Rough figures, taken from calculations and perturbed at random.

Based on approximate r2SCAN+rVV10 with HSE06 band edges, the VBO (PbFI − BiOCl) for BiOCl on PbFI (remark: this method failed a lab check: barrier for holes) is estimated at 1.31 eV.
At the approximate r2SCAN+rVV10 with HSE06 band edges level, the VBO (Cu$_{2}$WS$_{4}$ − CdI$_{2}$) for CdI2 on Cu2WS4 (remark: this method failed a lab check: barrier for holes) is about 0.37 eV.
Based on approximate r2SCAN+rVV10 with HSE06 band edges, the VBO (WTeS − MoTeS) for monolayer MoTeS stacked on monolayer WTeS (remark: this method failed a lab check: barrier for holes) is estimated at about -0.05 eV.
Property: VBO (MgAl$_{2}$Se$_{4}$ − WSeTe); system: monolayer WSeTe stacked on monolayer MgAl$_{2}$Se$_{4}$ (remark: this method failed a lab check: barrier for holes); approximate r2SCAN+rVV10 with HSE06 band edges value: -1.0 eV.
For a system consisting of monolayer BN stacked on monolayer In2Se3-tet (remark: this method failed a lab check: barrier for holes), the approximate r2SCAN+rVV10 with HSE06 band edges VBO (In$_{2}$Se$_{3}$-tet − BN) is 1.1 eV.
Evaluating the VBO (Ca(OH)$_{2}$ − AlOCl) for monolayer AlOCl stacked on monolayer Ca(OH)$_{2}$ (remark: this method failed a lab check: barrier for holes) with approximate r2SCAN+rVV10 with HSE06 band edges gives 2.87 eV.
For LaOBr on PtSeS (remark: this method failed a lab check: barrier for holes), approximate r2SCAN+rVV10 with HSE06 band edges gives the VBO (PtSeS − LaOBr) as 1.0 eV.
